ML-r2SCAN+rVV10 predicts that V_Se^{0} in monoclinic Na2MnHf2Se6 (space group C2/m) (μ_Se at the Se-rich limit) has a formation energy of 4.1 eV.

ML-r2SCAN+rVV10 predicts that monoclinic C13H9CoN5O5 (space group C2/c) has a hole effective mass m_p* of 19 m0.